Output of a DFT surrogate for materials that may not exist

| compound | symmetry | system | method | specific surface energy [J m⁻²] |
|---|---|---|---|---|
| monoclinic LiMg2InS4 | P2/m | (010) surface | ML-r2SCAN+rVV10 | 0.63 |
| Th6Zn4SiNi3S14 | P-1 | (100) surface | ML-r²SCAN | 0.69 |
| triclinic Be7Cd31InGaH40 | P1 | (111) surface | ML-r²SCAN | 0.36 |
| rhombohedral Co4Sc3 | R3 | (3-2-12) surface | ML-r2SCAN+rVV10 | 2.04 |